Surrogate-model predictions for real and hypothetical materials (not calculations):

formula & symmetry & theory & n_max − n_min \\
\hline
Mg3Al3N5 & C2/m & ML-r²SCAN & 0.059 \\
ZrScY₂O₅N & P1, #1 & ML-r2SCAN and r2SCAN+rVV10 & 0.081 \\
Eu₂AsO₄Cl & P2₁/m, #11 & ML-r2SCAN+U and HSE06 & 0.045 \\
ScYCS & R-3m & ML-HSE & 0.339 \\
Li2GdAsO6 & Fmmm & ML-HSE06, of the electrons alone, at long wavelengths & 0.067 \\
Ca3Te2Se & Cc & ML-r2SCAN and r2SCAN+rVV10 & 0.019 \\
rubidium cerium fluoride Rb₂CeF₆ & Immm, #71 & ML-r2SCAN and HSE06 & 0.034 \\
(As4S6)(S8)3 & P1 & ML-r2SCAN and r2SCAN+rVV10 & 0.434 \\
Ca2YCu2NbO8 & P212121 & ML-HSE & 0.082 \\
BiOCl & P4/nmm, #129 & ML-HSE & 0.240 \\
barium cobalt rhenium oxide Ba₄CoRe₂O₁₂ & R3̄m, #166 & ML-r2SCAN+U and HSE06 & 0.052 \\
Na3InB4O9 & P21/m & ML-HSE & 0.066 \\
Ga3Al5N8 & I-43m & ML-r²SCAN & 0.001 \\
CaCl2·H2O & Pnma & ML-HSE & 0.034 \\
Li2FeSeO4 & Pmn21 & ML-HSE06, on the structure from r2SCAN+U, of the electrons alone, at long wavelengths & 0.113 \\
CdAl4As4S & R3m & ML-r²SCAN & 0.051 \\
Nb₃K₁₅Ge₂Sb₂O₂₂ & Cmm2, #35 & ML-r2SCAN, of the electrons alone, at long wavelengths & 0.041 \\
Co₂SO₃F₂ & Pnma, #62 & ML-r2SCAN+U and HSE06 & 0.046 \\
CaZn2V2O8 & P-3 & ML-r²SCAN & 0.030 \\
In₃TiZr₃MgS₁₂ & Cc, #9 & ML-PBEsol+U & 0.209 \\
KHgF3 & Pm-3m & ML-HSE & 0.001 \\
C₁₀H₆CuN₄NiS₄ & P4₂/mmc, #131 & ML-HSE & 0.420 \\
BaOHI & Pnma, #62 & ML-r2SCAN and r2SCAN+rVV10 & 0.041 \\
GaCaPS & R3m, #160 & ML-r2SCANh, of the electrons alone, at long wavelengths & 0.170 \\
CaCl₂F₈ & P2₁/m, #11 & ML-HSE & 0.212 \\
scandium chromium cadmium selenide ScCrCdSe₄ & Imm2, #44 & ML-HSE & 0.095 \\
SiSbO & Pnna, #52 & ML-r2SCAN and r2SCAN+rVV10 & 0.671 \\
lanthanum neodymium selenide LaNdSe₃ & Pnma, #62 & ML-r2SCAN and r2SCAN+rVV10 & 0.069 \\
strontium copper fluoride Sr₂CuF₆ & I4/mmm, #139 & ML-r2SCAN and HSE06 & 0.024 \\
silver aluminum fluoride Ag₂AlF₅ & Cmcm, #63 & ML-HSE & 0.036 \\
Dy₁₂Ge₅Se₂₈ & P1, #1 & ML-HSE06, of the electrons alone, at long wavelengths & 0.030 \\
beryllium aluminum oxide Be₂Al₂O₅ & C222₁, #20 & ML-HSE & 0.016 \\